ML-r2SCAN meta-GGA gives Sr13Ca2 (P-1) a plasma frequency of 2.1 eV.
ML-r2SCAN+rVV10 predicts that SrNbBi10Pd (Pm) has a plasma frequency of 2.8 eV.